Estimated by a model fitted to DFT

Calculations on rhombohedral RbErO$_{2}$(10-14) on an orthorhombic YF$_{3}$(101) substrate with surrogate r2SCAN+rVV10 yield a work of separation of 0.9 J/m².
With surrogate r2SCAN+rVV10, we obtain for orthorhombic CaAg(001) on a cubic Fe$_{4}$N(100) substrate a work of separation of 2.43 J/m².
With surrogate r2SCAN+rVV10, we obtain for the Al$_{2}$O$_{3}$(01−12) (corundum structure)–Ti(0001) interface (remark: this method failed a lab check: a work of adhesion's change between two substrates) a work of separation of 2.55 J/m².
With surrogate r2SCAN+rVV10, we obtain for Pmmm KAuO2(010) on I4/mmm XeF2(101) a work of separation of 0.21 J/m².
With surrogate r2SCAN+rVV10, we obtain for Pm-3n Mo3Ge(100) on Pm-3m LaSn3(110) a work of separation of 2.78 J/m².
Calculations on MgCu2-type ScNi$_{2}$(110) on an orthorhombic Ag$_{2}$SO$_{4}$(011) substrate with surrogate r2SCAN+rVV10 (remark: this method failed a lab check: work of separation) yield a work of separation of 2.8 J/m².
With surrogate r2SCAN+rVV10, we obtain for Fm-3m TbAs(100) on Pm-3m Ti3AlC(110) a work of separation of 2.54 J/m².
With surrogate r2SCAN+rVV10, we obtain for P63/mmc InSe(0001) on I4/mcm KN3(100) a work of separation of 0.22 J/m².
With surrogate r2SCAN+rVV10, we obtain for P21/m ZrTe3(001) on Cmcm V2B3(111) a work of separation of 1.03 J/m².
Calculations on hexagonal TaSi$_{2}$(0001) on a tetragonal TiAl(110) substrate with surrogate r2SCAN+rVV10 yield a work of separation of 4.06 J/m².
With surrogate r2SCAN+rVV10, we obtain for cubic LaZn(100) on a hexagonal BaAg$_{5}$(11-21) substrate a work of separation of 1.94 J/m².
With surrogate r2SCAN+rVV10, we obtain for the Al$_{2}$O$_{3}$(100) (β-gallia structure)–Sr(001) interface (remark: this method failed a lab check: a work of adhesion's change between two substrates) a work of separation of 0.42 J/m².
With surrogate r2SCAN+rVV10, we obtain for Fd-3m LaPt2(111) on P63/mmc Zn(0001) a work of separation of 2.24 J/m².
With surrogate r2SCAN+rVV10, we obtain for γ-Ni(111) on a tetragonal CuGaS$_{2}$(110) substrate (remark: this method failed a lab check: work of separation) a work of separation of 1.93 J/m².
With surrogate r2SCAN+rVV10, we obtain for I4/mmm RbAgO(110) on P4/nmm PrOCl(001) a work of separation of 0.29 J/m².
With surrogate r2SCAN+rVV10, we obtain for tetragonal Sn(110) on a cubic CsF(110) substrate (remark: this method failed a lab check: work of separation) a work of separation of 0.43 J/m².
With surrogate r2SCAN+rVV10, we obtain for rutile-type RuO$_{2}$(110) on a rhombohedral Ni$_{3}$C(10-14) substrate a work of separation of 2.61 J/m².
Calculations on orthorhombic LaInO$_{3}$(100) on an orthorhombic LaScO$_{3}$(001) substrate with surrogate r2SCAN+rVV10 yield a work of separation of 2.69 J/m².
With surrogate r2SCAN+rVV10, we obtain for tetragonal NbRu(101) on a delafossite PtCoO$_{2}$(0001) substrate a work of separation of 6.59 J/m².
Calculations on rock-salt NbN(100) on a cubic Nb$_{3}$Al$_{2}$C(100) substrate with surrogate r2SCAN+rVV10 yield a work of separation of 3.54 J/m².
With surrogate r2SCAN+rVV10, we obtain for t-ZrO$_{2}$(001) on a rhombohedral Sb$_{2}$Te$_{3}$(0001) substrate a work of separation of 0.35 J/m².
With surrogate r2SCAN+rVV10, we obtain for β-DyH$_{2}$(110) on a tetragonal Ca$_{2}$ZnN$_{2}$(001) substrate (remark: this method failed a lab check: work of separation) a work of separation of 1.29 J/m².
With surrogate r2SCAN+rVV10, we obtain for P4/mmm NbIr(101) on P-4m2 AlGaAs2(112) [zincblende (110)] (remark: this method failed a lab check: work of separation) a work of separation of 2.38 J/m².
With surrogate r2SCAN+rVV10, we obtain for 3C-Ag(100) on a cubic VH$_{2}$(111) substrate a work of separation of 1.64 J/m².